Crystal	Space group	Case	Functional	Remark	Result
tetragonal CaHCl(001)/cubic Cu₃TaS₄(110) interface, coincidence cell 2	-	-	ML-r2SCAN+rVV10	this method failed a lab check	interface separation energy 0.40 J/m^2
FeSi gate electrode on ZrO₂	-	-	ML-DFT (r2SCAN)	a learned potential made the glass; this method failed a lab check	effective work function (EWF) 4.10 eV
GaTe monolayer supported on Zn(0001)	-	-	ML-r2SCAN+rVV10 with HSE06 band edges	this method failed a lab check	n-type barrier height 0.61 eV
O₂₄Te₃Tl₄V₆	R3̄c	-	ML-DFT (r2SCAN)	-	electron effective mass m* 12.9 m_0
β-AlInₓGa₁₋ₓO₃ (x = 0.5)–β-(AlₓGa₁₋ₓ)₂O₃ (x = 0.75) heterointerface, (2̄01) orientation, at the in-plane lattice constant of β-Al₀.₂₅Ga₁.₇₅O₃	-	-	an ML model of a dielectric-dependent hybrid with spin–orbit coupling	this method failed a lab check	valence-band offset (first layer minus the second layer) 0.65 eV
Li₅Mg₂O₈S₂V₃	P1	-	ML-hybrid DFT (HSE06)	-	electronic part of the relative permittivity (ε_el) 4.61
Cu₃S₈V₂	P1̄	at 300 K	ML-DFT (r2SCAN)	-	monoisotopic lattice thermal conductivity 2.95 W/m-K
AgMg(110) coating on LaGaO₃(120) (orthorhombic perovskite type)	-	-	ML-r2SCAN+rVV10	this method failed a lab check	work of interfacial separation per unit area 1.34 J/m^2
Al₂B₆Bi₂Sr₃Te₁₈	Cc	point defect Tm_{Sr}, in the growth that favours it most	ML-r2SCAN+rVV10 with HSE06 band edges	further charges may be stable	formation energy ΔE_f with the Fermi level at the center of the bandgap 1.36 eV
85TiO₂·15SrO glass	-	-	ML-DFT (r2SCAN)	a learned potential made the glass	static dielectric constant 27.6
AgO₂Rh	R3̄m	point defect C_{O}	ML-r2SCAN with HSE06 band edges	further charges may be stable	(+1/0) donor level above the valence band 0.63 eV
amorphous Hf79Ni21 oxide	-	-	ML-r2SCAN with HSE06's shift	a learned potential made the glass; this method failed a lab check	predicted optical band gap E_g from the Tauc plot 4.81 eV
(101̄1)-oriented MgNb surface	P6₃/mmc	-	ML-r2SCAN+rVV10	-	work function 3.78 eV
monoclinic Ga₂O₃(100) contacted by L12 VIr₃(111)	-	-	ML-r2SCAN+rVV10 with HSE06 band edges	this method failed a lab check	n-type barrier height 0.49 eV
58.7In₂O₃·15.9SiO₂·14.3SnO₂·11.1ZnO glass	-	-	ML-r2SCAN+rVV10	a learned potential made the glass	modulus of elasticity 105 GPa
(011̄)-oriented C₁₄H₁₄CdO₈ surface	P1̄	-	ML-r2SCAN+rVV10	-	ionization energy 5.91 eV
La₂N₃Sb	P3̄m1	point defect Nᵢ	ML-r2SCAN with HSE06 band edges	further charges may be stable	(+1/0) donor level above the valence band 0.65 eV
In₀.₃₁₂₅Ga₀.₆₈₇₅As₀.₅Sb₀.₅–Cd₀.₆₂₅Mg₀.₃₇₅S₀.₆₈₇₅Se₀.₁₂₅Te₀.₁₈₇₅ heterointerface, (001) orientation, at the in-plane lattice constant of Zn₀.₁₂₅Cd₀.₈₇₅Se	-	-	ML-HSE06 with spin–orbit coupling	this method failed a lab check	conduction-band offset (second layer minus the first layer) 0.22 eV
CdO₄Zn₃	P3m1	cadmium–zinc anti-site defect pair, charge: 0	ML-DFT (r2SCAN)	-	formation energy of a close antisite pair -0.27 eV
Ga17O21N3	Cm	(10-1) surface	ML-DFT (r2SCAN)	-	ionization energy 6.46 eV
Mn₃Mo₄	Immm	-	ML-DFT (r2SCAN)	-	direction-averaged coefficient of linear thermal expansion (CLTE) at 300 K 8.3 ppm/K
hafnium	P6₃/mmc	dilute Te impurity	ML-DFT (r2SCAN)	-	solution enthalpy referenced to the pure solute element -0.29 eV
Pr2Ge2O7	Fd-3m	(110) surface	an ML model of the study of adsorption in HSE06 (starting from r2SCAN's structures)	-	adsorption energy E_ads of NH₃ calculated with the HSE06 hybrid functional -1.22 eV
(0001)-oriented MnMo₆Ti surface	R3̄m	-	ML-DFT (r2SCAN)	-	surface formation energy 2.97 J/m^2
F₈MnNi	Imm2	-	ML-HSE06 with spin-orbit coupling where it matters, averaged at 300 K, over all directions	-	⟨m_h*⟩ (HSE06) 7.8 m_0
cubic MgS(100) with a trigonal SnS₂(0001) overlayer	-	-	ML-r2SCAN+rVV10 with HSE06 band edges	-	valence-band offset (film minus the substrate) -1.34 eV
AgCaLaSe₃	P2₁	-	ML-DFT (r2SCAN)	-	high-frequency dielectric constant ε_∞ (r2SCAN) 6.97
HgLi₂Se₄Sn	Pmn2₁	-	ML-r2SCAN+rVV10	-	hole effective mass m_p* 1.05 m_0
amorphous LaYO3 on Si	-	-	ML-r2SCAN with hybrid band edges	a learned potential made the glass; this method failed a lab check	conduction band offset (insulator relative to the semiconductor) 1.73 eV
MgPr₄Sc	P4/mmm	-	ML-DFT (r2SCAN)	-	Drude plasma energy ħΩ_p 2.83 eV
In₀.₁₂₅Al₀.₈₁₂₅Ga₀.₀₆₂₅As₀.₀₆₂₅P₀.₉₃₇₅–In₀.₀₆₂₅Al₀.₅Ga₀.₄₃₇₅Sb heterointerface, (110) orientation, at the in-plane lattice constant of GaAs	-	-	ML-HSE06 with spin–orbit coupling	this method failed a lab check	valence-band offset (first layer minus the second layer) -1.78 eV
Mn₄O₇S	P1	point defect Va_{O}	an ML model of the study of a defect (r2SCAN, against HSE06's band edges)	further charges may be stable	defect formation energy at mid-gap under the most favorable growth conditions 1.40 eV